These calculated values have been blurred a little, so none is exact

- β-Si3N4 in P63/m, P substituting for Si beside C replacing a Si atom: approximate HSE06 0/-1 charge-state transition energy above the VBM 3.87 eV
- baddeleyite-type HfO2, Mg in place of one Hf atom paired with a H_i interstitial: approximate HSE06 charge-conserving binding energy for Mg_Hf(-2) + H_i(+1) → Mg_Hf–H_i(-1) 0.95 eV
- SiC in P63mc, vacancy-mediated Bi_Si (V_Si partner) in charge state -2, 4H, unpaired electrons: 1: approximate r2SCAN migration enthalpy (within the (0 0 1) plane) 2.7 eV
- diamond cubic Si in Fd-3m, Au_Si-C_i complex: approximate HSE06 (remark: Au_Si–C_i(+1) can rearrange into a lower defect; Au_Si–C_i can rearrange into a lower defect) ε(+1/0) referenced to the valence band edge 0.08 eV
- wurtzite GaN, Sc_Ga-V_Ga pair: approximate HSE06 (remark: Sc_Ga–v_Ga can rearrange into a lower defect) location of ε(0/-1) above the valence band edge 1.46 eV
- α-quartz SiO2, C substituting for Si directly beside the N-on-O substitution: approximate HSE06 0/-1 level, VBM-referenced 3.91 eV
- α-quartz GeO2, N_O substitution paired with Si in place of one Ge atom: approximate HSE06 E_B (neutral) -0.46 eV
- β-Ga2O3 in C2/m, Mg occupying one Ga site next to a vacancy on the Ga sublattice: approximate HSE06 (remark: Mg_Ga–v_Ga(-3) may not be converged; Mg_Ga–v_Ga can rearrange into a lower defect) transition level for -2/-3 relative to the VBM 1.53 eV
- HfZrO4 in Pc, Sc at a site normally held by Hf adjacent to a single Y atom replacing Zr, an ordered alloy: approximate HSE06 neutral-state association energy 0.51 eV
- monoclinic ZrO2 in P21/c, Hf occupying one Zr site and an empty O lattice site side by side: approximate HSE06 E_C − ε(0/-1) 0.77 eV
- diamond, extra, interstitial C atom beside N at a C site: approximate HSE06 binding energy of the -1 complex 5.75 eV
- AlN in P63mc, migration of interstitial Fe, wurtzite, charge +2: approximate r2SCAN (remark: At the highest saddle the closed shell isn't the lowest electronic state; If the spin changes on the way, to 4 unpaired electrons, the barrier in r2SCAN could be as low as 1.30 eV; In HSE06 the form with 4 unpaired electrons is 0.10 eV lower, and its own barrier is 1.11 eV; If the spin changes on the way, to 2 unpaired electrons, the barrier in r2SCAN in the smaller cell could be as low as 1.97 eV) migration barrier (within the (0 0 1) plane) 3.9 eV
- rhombohedral LaAlO3 in R-3c, first-neighbour pair formed by the Ca_La substitutional defect and the Mg_Al substitutional defect: approximate HSE06 neutral-state association energy 0.58 eV
- bulk 2H-MoS2, O on S's site next to a vacancy of S: approximate HSE06 reaction energy gain for O_S(0) + v_S(-1) → O_S–v_S(-1) 0.41 eV
- cubic BN, Zn interstitial, q = +2: approximate r2SCAN migration energy (in all three dimensions) 1.7 eV
- α-Al2O3, N substituting for O immediately neighbouring the Y_Al substitutional defect: approximate HSE06 (remark: the host may rearrange around N_O–Y_Al(+3)) binding energy of the +3 complex 1.12 eV